Estimates from a network trained on simulations for known or invented materials.

Formula & Symmetry & Case & Theory & Remark & Result \\
\hline
PtZn/amorphous ZrO$_2$, with 7 O/nm² at the interface & - & - & ML-r2SCAN meta-GGA & a learned potential made the glass; this method failed a lab check & effective work function 5.26 eV \\
tetragonal CdIn$_2$SnP$_4$ & No. 121 & iron substituting for tin, at the chemical potential limit most favorable to the defect & ML-r²SCAN with HSE06 band edges & further charges may be stable & formation energy with Fermi level in mid gap 1.83 eV \\